Predictions of a model fitted to DFT for real and hypothetical materials (not simulated directly)

At the ML-r²SCAN with HSE06 band edges level, YCo5 on CdZnTe2(001) (remark: this method failed a lab check) shows an electron barrier of 0.50 eV. At the ML-r²SCAN with HSE06 band edges level, the interface between NbPtSi and 6H-SiC(0001) (remark: this method failed a lab check) shows an electron barrier of 1.31 eV. According to ML-r²SCAN with HSE06 band edges, WNi4 on Ge(110) (remark: this method failed a lab check) has an electron barrier of 0.58 eV. According to ML-r²SCAN with HSE06 band edges, the interface between Rh2Sn and BAs(001) (remark: this method failed a lab check) has an electron barrier of 1.48 eV. According to ML-r²SCAN with HSE06 band edges, the interface between ErSb and AlGaN2(000-1) (remark: this method failed a lab check; 4f levels left out) has an electron barrier of 1.75 eV. At the ML-r²SCAN with HSE06 band edges level, the interface between TiB and InAs(001) (remark: this method failed a lab check) shows an electron barrier of -0.41 eV. At the ML-r²SCAN with HSE06 band edges level, the interface between Mo3S4 and ZnO(0001) (remark: this method failed a lab check) shows an electron barrier of -0.49 eV. At the ML-r²SCAN with HSE06 band edges level, VIr3 on ZnSe(001) (remark: this method failed a lab check) shows an electron barrier of 1.47 eV. At the ML-r²SCAN with HSE06 band edges level, the interface between LaPd3 and InGaP2(001) (remark: this method failed a lab check) shows an electron barrier of 0.76 eV. According to ML-r²SCAN with HSE06 band edges, the interface between IrSn and AlGaAs2(001) (remark: this method failed a lab check) has an electron barrier of 0.97 eV. According to ML-r²SCAN with HSE06 band edges, the interface between Hf5Si3 and Si(001), with segregated Zn (remark: this method failed a lab check) has an electron barrier of 0.33 eV. At the ML-r²SCAN with HSE06 band edges level, the interface between WIr3 and AlGaN2(0001) (remark: this method failed a lab check) shows an electron barrier of 2.41 eV.